tetragonal Tb9Sb5O5 (space group P4/n, No. 85) / ML-DFT-r2SCAN / compression modulus: 84 GPa
CaMg15Ge8 (space group F-43m) / ML-DFT-HSE06 / estimated VBM–CBM gap: 0.6 eV